Machine-learning estimates, not calculations

When C2/m AlNbO4(110) on P63/mmc BaAgSb(0001) is calculated with surrogate r²SCAN+rVV10, the W_sep is 0.64 J/m2. We ran surrogate r²SCAN+rVV10 on Pt₃Ge (112) grown on Hf (0001) and found that its W_sep is 5.28 J/m2. When TmMg (110) grown on ErMg (111) is calculated with surrogate r²SCAN+rVV10, the W_sep is 2.06 J/m2. We ran surrogate r²SCAN+rVV10 on R-3m NaYS2(0001) on P63mc ZnS(0001)B and found that its W_sep is 0.39 J/m2. We ran surrogate r²SCAN+rVV10 on HoHg (111) grown on MoB₂ (101̄4) and found that its W_sep is 2.71 J/m2. When Zn (0001) grown on Pd₇Se₂ (001) is calculated with surrogate r²SCAN+rVV10, the W_sep is 2.45 J/m2. We ran surrogate r²SCAN+rVV10 on hexagonal Co (0001) grown on TiGe₂ (111) and found that its W_sep is 2.9 J/m2. When Pb (111) on a LaGaO₃ (100) substrate is calculated with surrogate r²SCAN+rVV10 (remark: this method failed a lab check: a work of adhesion's change between two substrates), the W_sep is 0.59 J/m2. We ran surrogate r²SCAN+rVV10 on InF₃ (011̄2) grown on Ca₃V₂O₈ (100) and found that its W_sep is 1.22 J/m2. When Fm-3m TaC(100) on P3121 BeF2(01-11) is calculated with surrogate r²SCAN+rVV10 (remark: this method failed a lab check: work of separation), the W_sep is 1.3 J/m2. When V₃Sn (100) grown on Mo₃Ga (100) is calculated with surrogate r²SCAN+rVV10, the W_sep is 5.31 J/m2. When I4/mmm In(110) on Pm-3m RuAl(100) is calculated with surrogate r²SCAN+rVV10, the W_sep is 4.2 J/m2.